Learned estimates of DFT results (not first-principles results).

Within ML-r2SCAN with hybrid band edges, an amorphous Al0.8Ba0.2O1.4 gate dielectric on GaN (remark: a learned potential made the glass; this method failed a lab check) is found to have a barrier height for electrons going from GaN to Al0.8Ba0.2O1.4 of 2.39 eV.